Approximate values from a learned model for possibly hypothetical materials

Compound & Theory & Unrelaxed work of separation [J/m²] \\
\hline
ZrSe$_{3}$ monolayer/CoSi$_{2}$(111) & ML-r2SCAN+rVV10 & 0.87 \\
monolayer MoSe2 on VSe2 & ML-r2SCAN+rVV10 & 0.32 \\
monolayer WSSe (S side down) on HfN(100) & ML-r2SCAN+rVV10 & 1.42 \\
GaS monolayer/Tl(0001) & ML-r2SCAN+rVV10 & 0.32 \\
monolayer MoSe2 on HfSiS & ML-r2SCAN+rVV10 & 0.30 \\
PtS$_{2}$ monolayer/NiTe$_{2}$ & ML-r2SCAN+rVV10 & 0.30 \\
InSe monolayer/Bi(0001) & ML-r2SCAN+rVV10 & 0.25 \\
monolayer PdS2 on CoSi2(111) & ML-r2SCAN+rVV10 & 1.14 \\
PbI$_{2}$ monolayer/W(110) & ML-r2SCAN+rVV10 & 2.02 \\
GaSe monolayer/Ru(0001) & ML-r2SCAN+rVV10 & 1.14 \\
monolayer Bi2Te3 on PtTe2 & ML-r2SCAN+rVV10 & 0.28 \\
MoTe$_{2}$ monolayer/Al(100) & ML-r2SCAN+rVV10 & 0.41 \\
GaTe monolayer/HfSiS & ML-r2SCAN+rVV10 & 0.29 \\
phosphorene monolayer/HfN(100) & ML-r2SCAN+rVV10 & 1.82 \\
monolayer α-In2Se3 (tetrahedral In down) on Pb(111) & ML-r2SCAN+rVV10 & 0.33 \\
GaSe monolayer/Ag(100) & ML-r2SCAN+rVV10 & 0.52 \\
monolayer Bi2Se3 on IrTe2 & ML-r2SCAN+rVV10 & 0.29 \\
ZrSe$_{3}$ monolayer/TiTe$_{2}$ & ML-r2SCAN+rVV10 & 0.28 \\
α-In$_{2}$Se$_{3}$ monolayer (tetrahedral In down)/WSi$_{2}$(110) & ML-r2SCAN+rVV10 & 1.67 \\
PtS$_{2}$ monolayer/RhTe$_{2}$ & ML-r2SCAN+rVV10 & 0.34 \\
PtSe$_{2}$ monolayer/NbC(100) & ML-r2SCAN+rVV10 & 1.00 \\
WS$_{2}$ monolayer/Y(10-10) & ML-r2SCAN+rVV10 & 1.78 \\
ZrSe$_{2}$ monolayer/Cu(100) & ML-r2SCAN+rVV10 & 1.08 \\
BiOCl monolayer/graphite & ML-r2SCAN+rVV10 & 0.25 \\